Estimated by a model fitted to DFT

ML-predicted r2SCAN+rVV10 predicts that Fm-3m Ar(111) with a P4/nmm SnO(001) overlayer has a work of separation of 0.1 J/m². ML-predicted r2SCAN+rVV10 predicts that Pm-3m LuPd(110) on Pm-3m ErMg(111) has a work of separation of 2.34 J/m². ML-predicted r2SCAN+rVV10 predicts that Cmmm Ta5B6(010) on Cmcm HfGe2(021) has a work of separation of 3.06 J/m². ML-predicted r2SCAN+rVV10 gives Fm-3m ScSe(100) with a P-62m TaN(10-10) overlayer a work of separation of 2.73 J/m². ML-predicted r2SCAN+rVV10 gives Pbam Ru5Si3(010) on Fm-3m LiH(100) (remark: this method failed a lab check: work of separation) a work of separation of 1.22 J/m². ML-predicted r2SCAN+rVV10 predicts that Cu(111) on Mg-ended MgB2(0001) (aluminium diboride structure) (remark: this method has passed no lab check, and failed one on pairs that react) has a work of separation of 2.82 J/m². ML-predicted r2SCAN+rVV10 predicts that P-4m2 AlGaAs2(112) [zincblende (110)] with an I4/mmm Sr2TiO4(001) overlayer has a work of separation of 0.78 J/m². ML-predicted r2SCAN+rVV10 gives the aluminium diboride-type ScB2(10−11)–Al(001) interface (remark: this method has passed no lab check, and failed one on pairs that react) a work of separation of 2.52 J/m².